* scandium carbodiimide (Sc₂(CN₂)₃) [R3̄c], Mg_Sc: ML-r²SCAN with HSE06 band edges (remark: further charges may be stable) (0/−1) defect level above the top of the valence band 1.02 eV
* intermetallic La₉Fe₇Pd₉Pt₃ [P3̄m1]: ML-DFT-r2SCAN estimated band-gap energy 0.00 eV